ML-DFT (r2SCAN) gives Ni<sub>3</sub>IrPdPt<sub>3</sub>Rh<sub>8</sub> (P-3m1) a spin polarisation of the current of -7 %.

ML-DFT (r2SCAN) gives Ti<sub>2</sub>Zn<sub>5</sub>Ga<sub>5</sub>Ni<sub>4</sub>W<sub>4</sub> (P-3m1) a spin polarisation of the current of 3 %.

ML-r²SCAN+U gives Rb<sub>4</sub>NaCe<sub>3</sub>O<sub>8</sub> (rubidium sodium cerium oxide) (R-3m) a spin polarisation of the current of 100 %.

ML-DFT (r2SCAN) gives Ta6Cr5Zr (Immm) a spin polarisation of the current of -10 %.

ML-DFT (r2SCAN) gives AcCu<sub>2</sub>Al<sub>3</sub> intermetallic (P6/mmm) a spin polarisation of the current of 5 %.

ML-DFT (r2SCAN) gives Ti<sub>6</sub>NbIr<sub>2</sub> intermetallic (Cmmm) a spin polarisation of the current of 3 %.

ML-DFT (r2SCAN) predicts that Fe<sub>5</sub>CrRu<sub>4</sub> intermetallic (P4/mmm) has a spin polarisation of the current of 14 %.

ML-DFT (r2SCAN) predicts that Mg<sub>7</sub>Ti<sub>14</sub>Fe<sub>3</sub>Pd<sub>8</sub>Rh<sub>28</sub> (R-3m) has a spin polarisation of the current of 11 %.

ML-DFT (r2SCAN) predicts that Sr2La15Cu6Hg4Ir3 (I4/mcm) has a spin polarisation of the current of 0 %.

ML-DFT (r2SCAN) gives CoRh<sub>2</sub>Pt<sub>6</sub> intermetallic (Fmmm) a spin polarisation of the current of 6 %.

ML-r²SCAN+U predicts that ZnMn<sub>4</sub>F<sub>12</sub> (zinc manganese fluoride) (Im-3m) has a spin polarisation of the current of 99 %.

ML-r²SCAN+U gives TiIrO<sub>4</sub> (titanium iridium oxide) (I4<sub>1</sub>md) a spin polarisation of the current of -54 %.

ML-DFT (r2SCAN) gives Fe<sub>3</sub>Pd<sub>3</sub>Ga<sub>2</sub> intermetallic (Pmmm) a spin polarisation of the current of 52 %.

ML-DFT (r2SCAN) predicts that Mg<sub>2</sub>Fe<sub>3</sub>Ru intermetallic (P6<sub>3</sub>/mmc) has a spin polarisation of the current of 43 %.

ML-r²SCAN+rVV10 predicts that MnCrTe2 (Cmce) has a spin polarisation of the current of 54 %.

ML-DFT (r2SCAN) predicts that LaMg<sub>4</sub>Cu<sub>6</sub>Rh<sub>3</sub> intermetallic (Cmmm) has a spin polarisation of the current of 8 %.